Compound & Symmetry & System & Theory & Remark & Result \\
\hline
TiNbMnFeSb2 & No. 24 & - & ML-r2SCAN meta-GGA & - & predicted energy band gap 0.0 eV \\
magnesium cadmium beryllium telluride (MgCd2BeTe4) & No. 121 & neutral Te monovacancy (V_Te), Te-rich chemical potentials & ML-r2SCAN+rVV10 & - & formation energy E_f 2.8 eV \\
amorphous La58Hf29Zr11Si2 oxynitride with 16% N & - & - & ML-r2SCAN+rVV10 & a learned potential made the glass & formation energy per atom -3.4 eV/atom \\
ordered CaZr0.5Ti0.5O3 & No. 11 & neutral O monovacancy (V_O), O-rich chemical potentials & ML-r2SCAN meta-GGA & - & formation energy E_f 6.1 eV \\